Predictions of a model fitted to DFT for real and hypothetical materials.

Formula, Space group, Theory, Reflectance at the dip [%]
Ba2Cu3ZnAs4, #115, ML-DFT-r2SCAN, 31
LaY2In2Cu, #164, ML-DFT-r2SCAN, 43
Y11Mn2Te2S3, Fd-3m, ML-DFT-r2SCAN, 37
YLaSi, Pnma, ML-DFT-r2SCAN, 45
Hf4CuGaC2, #187, ML-DFT-r2SCAN, 37
Sc5Si4Ag, #64, ML-DFT-r2SCAN, 44
SrLaPd4, #216, ML-DFT-r2SCAN, 46
CaSc4Ag2Ge2Ru4, P-6m2, ML-DFT-r2SCAN, 46
Au2CoNi, #123, ML-DFT-r2SCAN, 55
BaPt2Sn2, I4/mmm, ML-DFT-r2SCAN, 33
Y5Co4Pt, P4/mmm, ML-DFT-r2SCAN, 45
CaLa2AlBr3, #123, ML-r²SCAN+rVV10, 24
Zn2Ru3Si, #166, ML-DFT-r2SCAN, 53
Hf2Ti9Mn12Fe3Cu2, #12, ML-DFT-r2SCAN, 50
La2Au6Sn3, #189, ML-DFT-r2SCAN, 45
Hf5V12Zn6CuRh10, #99, ML-DFT-r2SCAN, 52